Estimates for ideal, clean interfaces

compound; method; remark; result
Ti5Te4(100) grown on BaMg2As2(0001); estimated r²SCAN+rVV10; this method failed a lab check: work of separation; work of interfacial separation 0.4 J/m2
I4/mcm Mo5Si3(110) on R-3m PtCoO2(0001); estimated r²SCAN+rVV10; -; work of interfacial separation 6.3 J/m2
Ni(001)/O-terminated PdCoO2(0001); estimated r²SCAN+rVV10; this method has passed no lab check, and failed one on pairs that react; work of separation (WoS) 4.2 J/m2
trigonal GeO2(10-11) grown on Mg2SiO4(100); estimated r²SCAN+rVV10; -; work of interfacial separation 1.4 J/m2
PtCoO2(0001) grown on ScB2(11-20); estimated r²SCAN+rVV10; -; work of interfacial separation 6.3 J/m2
WSi2(001) grown on NbGa3(001); estimated r²SCAN+rVV10; -; work of interfacial separation 3.2 J/m2
MgH2(100) grown on AuBr(001); estimated r²SCAN+rVV10; -; work of interfacial separation 0.1 J/m2
Ti2O(0001) grown on Ir2Si(010); estimated r²SCAN+rVV10; -; work of interfacial separation 5.9 J/m2
ScPt(111) grown on Ta(110); estimated r²SCAN+rVV10; -; work of interfacial separation 3.6 J/m2
CsBr(110) grown on ZnSnSb2(100); estimated r²SCAN+rVV10; -; work of interfacial separation 0.2 J/m2
P63/mmc Mg(0001) on I41/amd ThCl4(101); estimated r²SCAN+rVV10; this method failed a lab check: work of separation; work of interfacial separation 0.2 J/m2
P2/c YTaO4(001) on P-1 HfZrO4(001) [baddeleyite (001)]; estimated r²SCAN+rVV10; -; work of interfacial separation 3 J/m2